amorphous Al73Si18Ni9 oxynitride with 50% N | ML-r2SCAN+rVV10 (remark: a learned potential made the glass) | mass density ρm 3.24 g cm⁻³
amorphous Ge14Ag30Te56 | ML-r2SCAN+rVV10 (remark: a learned potential made the glass) | mass density ρm 6.69 g cm⁻³
In0.52Si0.28Sn0.2O1.74 glass | ML-r2SCAN+rVV10 (remark: a learned potential made the glass) | mass density ρm 5.57 g cm⁻³
Se0.57Ge0.39Sb0.04 glass | ML-r2SCAN+rVV10 (remark: a learned potential made the glass) | mass density ρm 4.63 g cm⁻³
glassy Co0.66B0.23Pb0.11 | ML-r2SCAN (remark: a learned potential made the glass) | mass density ρm 8.92 g cm⁻³
Si0.39Se0.33As0.28 glass | ML-r2SCAN+rVV10 (remark: a learned potential made the glass) | mass density ρm 3.59 g cm⁻³
Zn0.43Si0.26In0.26Sn0.05O1.44 glass | ML-r2SCAN+rVV10 (remark: a learned potential made the glass) | mass density ρm 5.11 g cm⁻³
Ta0.35Zr0.3Hf0.27Ti0.08O2.17 glass | ML-r2SCAN+rVV10 (remark: a learned potential made the glass) | mass density ρm 7.32 g cm⁻³
amorphous Si66Ge22Ir12 oxide | ML-r2SCAN+rVV10 (remark: a learned potential made the glass) | mass density ρm 3.09 g cm⁻³
silicon boron lanthanum oxynitride glass (B/(Si+B+La) = 0.4, La/(Si+B+La) = 0.08, N/(N+O) = 0.24) | ML-r2SCAN+rVV10 (remark: a learned potential made the glass) | mass density ρm 2.67 g cm⁻³
Te0.32Si0.29Se0.23Hf0.16 glass | ML-r2SCAN+rVV10 (remark: a learned potential made the glass) | mass density ρm 5.32 g cm⁻³
Y0.86Mg0.14O1.43 glass | ML-r2SCAN+rVV10 (remark: a learned potential made the glass) | mass density ρm 4.90 g cm⁻³